# ML estimates for materials that may not exist (not simulated directly)

MgGaIrO$_5$ (P-1), (010) slab by ML-r²SCAN → ΔE_Cl* (r2SCAN) -0.31 eV